ML-r²SCAN with HSE06 band edges predicts that 4H-SiC (0001) covered by Sc5Sn3 (remark: this method failed a lab check) has an n-type Schottky barrier of 1.14 eV.
ML-r²SCAN with HSE06 band edges predicts that c-BN (001) covered by Ta3Sb (remark: this method failed a lab check) has an n-type Schottky barrier of 3.34 eV.
ML-r²SCAN with HSE06 band edges gives InGaAs2 (110) covered by ScNi2Ga (remark: this method failed a lab check) an n-type Schottky barrier of -0.32 eV.
ML-r²SCAN with HSE06 band edges predicts that AlN (0001) covered by Ta3B4 (remark: this method failed a lab check) has an n-type Schottky barrier of 2.83 eV.
ML-r²SCAN with HSE06 band edges predicts that H-terminated diamond (001) covered by V3Sn (remark: this method failed a lab check) has an n-type Schottky barrier of 4.91 eV.
ML-r²SCAN with HSE06 band edges predicts that 4H-SiC (0001) covered by Mo3Ge (remark: this method failed a lab check) has an n-type Schottky barrier of 1.12 eV.
ML-r²SCAN with HSE06 band edges gives Hf5Ga3 on AlN(0001) (remark: this method failed a lab check) an n-type Schottky barrier of 2.21 eV.
ML-r²SCAN with HSE06 band edges predicts that Si (110) covered by ScAs (remark: this method failed a lab check) has an n-type Schottky barrier of 0.47 eV.
ML-r²SCAN with HSE06 band edges gives ScNiSi on Si(110) (remark: this method failed a lab check) an n-type Schottky barrier of 0.34 eV.
ML-r²SCAN with HSE06 band edges gives V2AlC on Ga2AsP(110) (remark: this method failed a lab check) an n-type Schottky barrier of 0.81 eV.
ML-r²SCAN with HSE06 band edges predicts that ZnO (0001) covered by PtAl2 (remark: this method failed a lab check) has an n-type Schottky barrier of -0.84 eV.
ML-r²SCAN with HSE06 band edges gives Sc3Si5 on H-terminated diamond(111) (remark: this method failed a lab check) an n-type Schottky barrier of 4.70 eV.
ML-r²SCAN with HSE06 band edges gives Si (001) covered by Ti5Ge3, with interfacial Y (remark: this method failed a lab check) an n-type Schottky barrier of 0.23 eV.
ML-r²SCAN with HSE06 band edges predicts that Cd2SeTe (001) covered by VPd2 (remark: this method failed a lab check) has an n-type Schottky barrier of 0.10 eV.
ML-r²SCAN with HSE06 band edges predicts that c-BN (001) covered by V3Pd (remark: this method failed a lab check) has an n-type Schottky barrier of 3.31 eV.
ML-r²SCAN with HSE06 band edges predicts that GaAs (001) covered by V3Rh (remark: this method failed a lab check) has an n-type Schottky barrier of 0.71 eV.
ML-r²SCAN with HSE06 band edges gives InGaP2 (001) covered by TiFe2 (remark: this method failed a lab check) an n-type Schottky barrier of 0.70 eV.
ML-r²SCAN with HSE06 band edges predicts that WIr3 on Ge(110) (remark: this method failed a lab check) has an n-type Schottky barrier of 0.51 eV.
ML-r²SCAN with HSE06 band edges predicts that Pd5In3 on AlGaN2(0001) (remark: this method failed a lab check) has an n-type Schottky barrier of 1.78 eV.
ML-r²SCAN with HSE06 band edges predicts that Ti5Sn3 on Si(111), with segregated In (remark: this method failed a lab check) has an n-type Schottky barrier of 0.38 eV.
ML-r²SCAN with HSE06 band edges predicts that PdTe2 on BAs(001) (remark: this method failed a lab check) has an n-type Schottky barrier of 1.29 eV.
ML-r²SCAN with HSE06 band edges gives Y2C on Si(001), with segregated S (remark: this method failed a lab check) an n-type Schottky barrier of 0.19 eV.
ML-r²SCAN with HSE06 band edges gives Ge (110) covered by Sc2Pt (remark: this method failed a lab check) an n-type Schottky barrier of 0.45 eV.
ML-r²SCAN with HSE06 band edges gives c-BN (001) covered by Ni2In3 (remark: this method failed a lab check) an n-type Schottky barrier of 3.18 eV.
ML-r²SCAN with HSE06 band edges gives YSb on β-Ga2O3(001) (remark: this method failed a lab check) an n-type Schottky barrier of 0.03 eV.
ML-r²SCAN with HSE06 band edges predicts that Ga2AsSb (001) covered by HfGe (remark: this method failed a lab check) has an n-type Schottky barrier of 0.08 eV.
ML-r²SCAN with HSE06 band edges predicts that GaAs (001) covered by Rh2Sn (remark: this method failed a lab check) has an n-type Schottky barrier of 0.71 eV.
ML-r²SCAN with HSE06 band edges gives LaC2 on ZnS(110) (remark: this method failed a lab check) an n-type Schottky barrier of 0.91 eV.
ML-r²SCAN with HSE06 band edges gives SiGe (110) covered by AuCu3 (remark: this method failed a lab check) an n-type Schottky barrier of 0.73 eV.
ML-r²SCAN with HSE06 band edges gives ScAg on GaN(10-10) (remark: this method failed a lab check) an n-type Schottky barrier of 0.61 eV.
ML-r²SCAN with HSE06 band edges gives GaN (10-10) covered by NiSb2 (remark: this method failed a lab check) an n-type Schottky barrier of 1.09 eV.
ML-r²SCAN with HSE06 band edges gives CdTe (110) covered by Ni2In (remark: this method failed a lab check) an n-type Schottky barrier of 0.19 eV.